## Ba4Fe2Se4I5 (I4/m)
ML-r2SCAN+rVV10 and HSE06 results
electronic part of the relative permittivity (εel): 5.03

## C6H4F2N2NiO (P2/c)
ML-r2SCAN+rVV10 and HSE06 results
electronic part of the relative permittivity (εel): 2.89

## Ag2ZrTeO6 (Fm-3m)
ML-DFT-r2SCAN results
electronic part of the relative permittivity (εel): 4.79

## RbNbO3 (Cc)
ML-DFT-r2SCAN results
r2SCAN-calculated ε_inf: 4.36

## Fe2AlN3 (P3m1)
ML-r2SCAN and r2SCAN+rVV10 results
electronic part of the relative permittivity (εel): 9.5

## Ca2InAlS5 (Cmc21)
ML-HSEsol results
electronic part of the relative permittivity (εel): 5.40

## Ba3Sr3Te2Se4 (Immm)
ML-r2SCAN and r2SCAN+rVV10 results
electronic part of the relative permittivity (εel): 4.96

## Cs2RbBi (P63/mmc)
ML-DFT-r2SCAN results
electronic part of the relative permittivity (εel): 7.23

## Sc31AsO64 (Cm)
ML-r2SCAN and HSE06 results
electronic part of the relative permittivity (εel): 3.86

## CsNaO (P21/m)
ML-r2SCAN and r2SCAN+rVV10 results
electronic part of the relative permittivity (εel): 3.44

## SrLa4ON4 (I4/mmm)
ML-r2SCAN+U and HSE06 results
electronic part of the relative permittivity (εel): 6.96

## Tb4Hg3Au6Se12 (P4mm)
ML-DFT-r2SCAN results
r2SCAN-calculated ε_inf: 8.9

## TiFe2PtO6 (P-62m)
ML-DFT-HSE06 results
electronic part of the relative permittivity (εel): 7.12

## BaTm2O4 (Pnma)
ML-DFT-HSE06 results
electronic part of the relative permittivity (εel): 3.82

## BaHgS2 (P1)
ML-DFT-r2SCAN results
r2SCAN-calculated ε_inf: 5.31

## RbCaSb (P-62m)
ML-DFT-r2SCAN results
r2SCAN-calculated ε_inf: 6.22